| Crystal | Symmetry | System | Method | Carbon adsorption energy calculated with the HSE06 hybrid functional [eV] |
|---|---|---|---|---|
| LiLa6Al3Se14 | P3 | (0001) surface | an ML model of the study of adsorption in HSE06 (starting from r2SCAN's structures) | 4.68 |